Neural-network predictions for materials that may not exist (not simulated directly).

ML-r2SCAN meta-GGA run on Cu₂Ca₃ (P6₃/mmc, no. 194) finished: lowest Drude plasma frequency = 3.19 eV
ML-r2SCAN+rVV10 run on K4Na2Pb3N6 (C2/c) finished: band gap pressure coefficient = 53 meV/GPa
ML-r2SCAN meta-GGA run on Mg2Al3Ge (R-3m) finished: lowest Drude plasma frequency = 6.95 eV
ML-r2SCAN+rVV10 run on K₃NaSe₂ (R-3c, no. 167) finished: c-axis hole effective mass = 4.9 m_0
ML-r2SCAN shifted to the HSE06 gap run on FrNi₂F₅ (C2/c, no. 15) finished: real refractive index (589 nm) = 1.58
ML-r2SCAN+rVV10 run on Zr4Bi3As (Cmmm) finished: lowest Drude plasma frequency = 2.22 eV
ML-r2SCAN meta-GGA run on Sr₂Hf₆AgPd₉ (C222, no. 21) finished: elastic stiffness C66 = 44.8 GPa
ML-r2SCAN meta-GGA run on Ac₂Hf₂CdBi₄O₁₆ (P2/c, no. 13) finished: phonon contribution to the static permittivity = 23.0